a-Tm0.9Y0.1O0.91N0.39 on top of GaN
functional: ML-r2SCAN with hybrid band edges
remark: a learned potential made the glass; this method failed a lab check; 4f levels left out
electron barrier: 0.90 eV

W (100) [Pm-3n] on a CaTe (100) [Fm-3m] substrate
functional: ML-r2SCAN+rVV10
remark: this method failed a lab check
work of separation: 1.54 J/m²

TaU3Cs2O12 [C2/m]
functional: ML-r2SCAN+U
static dielectric constant: 20.6

Sc5Ge3B [P63/mcm], one boron and one germanium atom with their lattice sites swapped, charge: 0
functional: ML-r2SCAN
energy to exchange two nearby atoms: 1.84 eV

InP/In0.5625Al0.3125Ga0.125P heterostructure, pseudomorphic on In0.75Al0.25As(001)
functional: ML-HSE06 + spin-orbit coupling
remark: this method failed a lab check
hole barrier from the first layer into the second: -0.02 eV

RuCrV2 [Fm-3m], (210) face
functional: ML-r2SCAN+rVV10
surface energy: 3.49 J/m2

Bi4LaLi10Br3O15 [Cmcm]
functional: ML-HSE06
predicted band gap: 2.47 eV

Ru7Ta9 [Pm-3m]
functional: ML-r2SCAN
formation energy: -0.35 eV/atom

LuAu2Ge2 [I4/mmm], (101) surface
functional: ML-r2SCAN
work function: 3.93 eV

α-Cr, dilute Nb dopant
functional: ML-r2SCAN
heat of solution from its element: 0.77 eV

F-43m SiGe(110) on F-43m LiZnP(110)
functional: ML-r2SCAN+rVV10 with HSE06 band edges
valence offset (film less substrate): 0.68 eV

Ta3Sb [Fm-3m], (221) face
functional: ML-r2SCAN
work function: 4.04 eV